Estimates from a network trained on simulations for real and hypothetical materials

Mg₆Hg₃Ge₂Te₁₀S (Cc), calculated at 300 K; ML-r2SCAN+rVV10; lattice thermal conductivity κ_l in the c direction 0.62 W/(m K)
AlV₃GeO₈ (C2/c); ML-r2SCAN+U; largest gap in the vibrational density of states (VDOS) 9 cm^-1
Ga₃AsSe₃ (R3c); ML-r2SCAN+rVV10; average volume per atom 23.8 Å3/atom
CrBi2PdRh (P-4); ML-r2SCAN meta-GGA; volume-specific absorption cross-section σ_abs/V of a small sphere in H₂O (700–1350 nm) 4.82 μm²/μm³
La₆SbAs₅ (C2/m); ML-r2SCAN+rVV10; elastic constant C33 112 GPa
In₃Ni₂RuPt₂S₃ (Imm2); ML-r2SCAN meta-GGA; imaginary part of the dielectric function at 633 nm 16.6
La₄ScAl₅ (P4/mmm); ML-r2SCAN meta-GGA; E 80 GPa
Ba2LaCrO6 (P21/c); ML-r2SCAN+U; predicted volume deformation potential of the band gap a_V 0.37 eV
SmGeAl (Cmcm); ML-r2SCAN meta-GGA; min. plasma freq. 2.93 eV
Cs2TeSe2 (Cmc21); ML-DD-r2SCANH with spin-orbit coupling; excess of the smallest direct bandgap over the fundamental bandgap at the DD-r2SCANH level 0.032 eV
LuAlGeO₅ (Pbam), (100) slab; ML-r2SCAN meta-GGA; azimuthally averaged tensile surface stress 1.16 N/m
Ta₂PdSn (Cmm2); ML-r2SCAN meta-GGA; Re(ε) at 633 nm 0.2